Estimates from a network trained on simulations for materials that may not exist.

With ML-r2SCAN+rVV10, we obtain for amorphous C63B21H16 at 2.801 g/cm³ (remark: a learned potential made the glass) a Young's modulus (Y) of 514 GPa. Calculations on amorphous silicon-carbon-nitrogen-hydrogen (51 at.% Si, 15 at.% C, 18 at.% N and 16 at.% H, mass density 2.765 g cm⁻³) with ML-r2SCAN+rVV10 (remark: a learned potential made the glass) yield a Young's modulus (Y) of 195 GPa. With ML-r2SCAN+rVV10, we obtain for amorphous In60Sn27Cr13 oxide (remark: a learned potential made the glass) a Young's modulus (Y) of 110 GPa. With ML-r2SCAN+rVV10, we obtain for amorphous Al0.43B0.33Si0.24O1.62 (remark: a learned potential made the glass) a Young's modulus (Y) of 73 GPa. Calculations on amorphous Fe0.75B0.06P0.19 with ML-r²SCAN (remark: a learned potential made the glass; the modulus is about 15% above a fully relaxed glass's) yield a Young's modulus (Y) of 152 GPa. With ML-r2SCAN+rVV10, we obtain for amorphous silicon niobium oxynitride (Nb/(Si+Nb) = 0.23, N/(N+O) = 0.55) (remark: a learned potential made the glass) a Young's modulus (Y) of 150 GPa. With ML-r2SCAN+rVV10, we obtain for amorphous In60Zn33Hf7 oxide (remark: a learned potential made the glass) a Young's modulus (Y) of 107 GPa. With ML-r2SCAN+rVV10, we obtain for amorphous In53Zn34Sn13 oxide (remark: a learned potential made the glass) a Young's modulus (Y) of 107 GPa. Calculations on amorphous Si0.06Sb0.21Te0.69Se0.04 with ML-r2SCAN+rVV10 (remark: a learned potential made the glass) yield a Young's modulus (Y) of 20 GPa. With ML-r2SCAN+rVV10, we obtain for amorphous silicon-carbon-hydrogen (71 at.% Si, 17 at.% C and 12 at.% H, mass density 2.190 g cm⁻³) (remark: a learned potential made the glass) a Young's modulus (Y) of 110 GPa. With ML-r2SCAN+rVV10, we obtain for amorphous Ge0.58Sb0.09Te0.2Se0.13 (remark: a learned potential made the glass) a Young's modulus (Y) of 41 GPa. Calculations on amorphous Hf0.83Pb0.11Mg0.06O1.83 with ML-r2SCAN+rVV10 (remark: a learned potential made the glass) yield a Young's modulus (Y) of 128 GPa.